Surrogate-model predictions

Q: What does ML-estimated r²SCAN+rVV10 give for Pm-3m ScPt(111) on Pm-3m AuZn(111)?
A: The interface separation energy is 3.11 J m⁻².

Q: What does ML-estimated r²SCAN+rVV10 give for tetragonal TaRu(110) with an orthorhombic Pt₂Ge₃(201) overlayer?
A: The interface separation energy is 3.7 J m⁻².

Task: estimate the ML-estimated r²SCAN+rVV10 result for tetragonal Mo₂N(100) with a tetragonal CoGa₃(111) overlayer.
Answer: interface separation energy 2.88 J m⁻²

Task: estimate the ML-estimated r²SCAN+rVV10 result for Fm-3m Rh2P(111) on I4/mmm Gd2BiO2(101).
Answer: interface separation energy 1.61 J m⁻²

Task: estimate the ML-estimated r²SCAN+rVV10 result for P4/mmm NbRu(110) on P42/nmc HgI2(001) (remark: this method failed a lab check: work of separation).
Answer: interface separation energy 1.71 J m⁻²

Q: What does ML-estimated r²SCAN+rVV10 give for P63/mmc V2AlC(0001) on P-62m SrAs(10-10) (remark: this method failed a lab check: work of separation)?
A: The interface separation energy is 2.67 J m⁻².

Task: estimate the ML-estimated r²SCAN+rVV10 result for tetragonal CuAlTe₂(110) with a tetragonal TiAlN₂(110) [rock salt (100)] overlayer (remark: this method failed a lab check: work of separation).
Answer: interface separation energy 0.72 J m⁻²

Task: estimate the ML-estimated r²SCAN+rVV10 result for I222 Ag2BaSnS4(010) on Fm-3m Mg2Si(111).
Answer: interface separation energy 0.56 J m⁻²

Q: What does ML-estimated r²SCAN+rVV10 give for P63/mmc YSF(10-10) on R-3m KHoS2(10-14)?
A: The interface separation energy is 0.55 J m⁻².

Q: What does ML-estimated r²SCAN+rVV10 give for Fm-3m Yb(111) on P-6m2 NbN(10-11)?
A: The interface separation energy is 2.24 J m⁻².

Q: What does ML-estimated r²SCAN+rVV10 give for P-421c Pd4Se(110) on P63/mmc Ta2GaC(0001)?
A: The interface separation energy is 5.06 J m⁻².

Task: estimate the ML-estimated r²SCAN+rVV10 result for cubic LaPt₂(100) with a tetragonal Y₂BiO₂(001) overlayer.
Answer: interface separation energy 2.51 J m⁻²

Task: estimate the ML-estimated r²SCAN+rVV10 result for cubic NdPdBi(110) with a rhombohedral LiPb(11-20) overlayer (remark: this method failed a lab check: work of separation).
Answer: interface separation energy 1.29 J m⁻²

Task: estimate the ML-estimated r²SCAN+rVV10 result for orthorhombic ZrTe₅(010) with a monoclinic MoTe₂(001) overlayer.
Answer: interface separation energy 0.21 J m⁻²

Q: What does ML-estimated r²SCAN+rVV10 give for hexagonal TaS₂(0001) with a cubic VH₂(111) overlayer?
A: The interface separation energy is 1.09 J m⁻².

Task: estimate the ML-estimated r²SCAN+rVV10 result for tetragonal In(110) with a tetragonal Pt₃Ge(101) overlayer.
Answer: interface separation energy 2.32 J m⁻²